crystal  symmetry  method  estimated band gap [eV]
Li₈Ca₄Si₅Sn₃N₁₈  P1̄  ML-r2SCAN  2.4